Estimates, from a fitted model

# ML-estimated highest optical mode frequency [meV]; ML-estimated total thermal conductivity [W/(m K)]
K2ZnO2 70.5 2.5
Co2Si0.99Ge0.01O4 118 3.8
K2Y2TmIn3 21.7 11
Ba4Ca4CdAs6 27.0 1.0
CS 184 7.1
SrPbN2 72.2 6.2
ZrGe6 34.1 17
Na2ReBr6 (sodium hexabromorhenate) 31.3 0.73
Mn3Co4Ni2F24 75.5 2.1
Cu4Nb2S9 57.2 4.0
Ni2C2 108 33
Li14Sc3Sb3WO22 92.0 2.3
Ba5SeBr8 19.8 0.65
Ca2MnMoO6 93.9 2.3
KCoS2O8 152 3.1
Mg2Ti3O8 94.0 5.1
CeMn4Al12 49.8 7.6
Al0.12In0.5Ga0.38Sb0.75P0.25 46.3 2.8
La2MgBe2O6 107 3.9
Ni3O4 77.1 10
Cs2Si3 64.0 1.2
RbAs3H2I0.36O8.64 219 1.8
Rb3MoO8 [I-42m] 112 1.0
Y3BrB7 112 9